{"compound": "amorphous tin-silicon-tellurium (43 at.% Sn, 52 at.% Si and 5 at.% Te)", "method": "ML-r²SCAN with HSE06's shift", "remark": "a learned potential made the glass; this method failed a lab check", "predicted Tauc gap [eV]": 0.5}